Surrogate-model predictions

Fd-3m Bi2Ru2O7(110) on Pm-3m KZnF3(110) by ML-estimated r2SCAN+rVV10 (remark: this method failed a lab check: work of separation) → work of separation (WoS) 1.18 J m-2
potassium aurate (010)/LiAlSi(110) junction by ML-estimated r2SCAN+rVV10 → work of separation (WoS) 0.57 J m-2
lanthanum monosulfide (100)/trinickel phosphide (110) junction by ML-estimated r2SCAN+rVV10 → work of separation (WoS) 1.99 J m-2
zirconium(0001)/SrTl(111) junction by ML-estimated r2SCAN+rVV10 → work of separation (WoS) 2.17 J m-2
I4/mmm Pa(110) on I4/mmm SrGa4(112) by ML-estimated r2SCAN+rVV10 → work of separation (WoS) 2.25 J m-2
Pd(001) on Ta2C(01−12) (anti-CdI2 structure) by ML-estimated r2SCAN+rVV10 (remark: this method has passed no lab check, and failed one on pairs that react) → interfacial cleavage energy 4.48 J m-2
Pm-3m HfIr3(111) on Fm-3m Mg2Sn(110) by ML-estimated r2SCAN+rVV10 (remark: this method failed a lab check: work of separation) → work of separation (WoS) 2.76 J m-2
hafnium nitride (100)/copper monotelluride (001) junction by ML-estimated r2SCAN+rVV10 → work of separation (WoS) 1.43 J m-2
Nb3Te4(10-10)/calcium pyroniobate (110) junction by ML-estimated r2SCAN+rVV10 (remark: this method failed a lab check: work of separation) → work of separation (WoS) 1.27 J m-2
MgPSe3(0001)/strontium tungstate (101) junction by ML-estimated r2SCAN+rVV10 → work of separation (WoS) 0.28 J m-2
TaMoN(001)/dysprosium oxytelluride (101) junction by ML-estimated r2SCAN+rVV10 (remark: this method failed a lab check: work of separation) → work of separation (WoS) 1.14 J m-2
zinc orthostannate (001) [spinel (100)]/barium orthoplumbate (001) junction by ML-estimated r2SCAN+rVV10 → work of separation (WoS) 1.74 J m-2
BaPd(010)/Ti2InN(0001) junction by ML-estimated r2SCAN+rVV10 → work of separation (WoS) 1.39 J m-2
P4/nmm BaHfN2(001) on Pbcm CaNb2O4(100) by ML-estimated r2SCAN+rVV10 → work of separation (WoS) 1.07 J m-2
yttrium(0001)/molybdenum monocarbide (10−10) (tungsten carbide structure) interface by ML-estimated r2SCAN+rVV10 (remark: this method has passed no lab check, and failed one on pairs that react) → interfacial cleavage energy 4.24 J m-2
barium trisulfide (001)/lithium chloride (100) junction by ML-estimated r2SCAN+rVV10 → work of separation (WoS) 0.22 J m-2
copper dialuminide (211)/vanadium aluminum carbide (0001) junction by ML-estimated r2SCAN+rVV10 → work of separation (WoS) 4.09 J m-2
I4/mmm NbGa3(001) on P63/mmc Mo2GaC(0001) by ML-estimated r2SCAN+rVV10 → work of separation (WoS) 4.78 J m-2
P42/mnm IrO2(110) on P4132 Mo3Al2C(100) by ML-estimated r2SCAN+rVV10 → work of separation (WoS) 4.03 J m-2
tungsten carbide (10-10)/SrTl(111) junction by ML-estimated r2SCAN+rVV10 → work of separation (WoS) 2.02 J m-2
lead telluride (100)/SiC2N4(110) junction by ML-estimated r2SCAN+rVV10 → work of separation (WoS) 0.22 J m-2
cadmium(0001)/Pd3B(010) junction by ML-estimated r2SCAN+rVV10 → work of separation (WoS) 2.62 J m-2
vanadium(110)/calcium oxide (110) (rock salt structure) interface by ML-estimated r2SCAN+rVV10 (remark: this method failed a lab check: a work of adhesion's change between two substrates) → interfacial cleavage energy 2.31 J m-2
La10Si8O3(10-10)/titanium dioxide (101) (P42/mnm) junction by ML-estimated r2SCAN+rVV10 (remark: this method failed a lab check: work of separation) → work of separation (WoS) 1.67 J m-2
Cr5B3(101)/HoHg(100) junction by ML-estimated r2SCAN+rVV10 → work of separation (WoS) 3.93 J m-2
In(101) on BaWO4(101) (scheelite structure) by ML-estimated r2SCAN+rVV10 (remark: this method failed a lab check: a work of adhesion's change between two substrates) → interfacial cleavage energy 0.39 J m-2
tantalum(100)/Ca3VN3(001) junction by ML-estimated r2SCAN+rVV10 (remark: this method failed a lab check: work of separation) → work of separation (WoS) 3.05 J m-2
platinum(100)/TaVO5(100) junction by ML-estimated r2SCAN+rVV10 (remark: this method failed a lab check: work of separation) → work of separation (WoS) 0.57 J m-2
TiTc(100)/aluminum nitride (10-10) junction by ML-estimated r2SCAN+rVV10 (remark: this method failed a lab check: work of separation) → work of separation (WoS) 2.64 J m-2
Cmcm ZrSi2(010) on I4/mmm Ba3In2O6(001) by ML-estimated r2SCAN+rVV10 (remark: this method failed a lab check: work of separation) → work of separation (WoS) 1.74 J m-2
molybdenum monocarbide (11-20)/ZrIr3(111) junction by ML-estimated r2SCAN+rVV10 → work of separation (WoS) 5.27 J m-2
NbRh3(110)/manganese bismuth (10-10) junction by ML-estimated r2SCAN+rVV10 → work of separation (WoS) 2.99 J m-2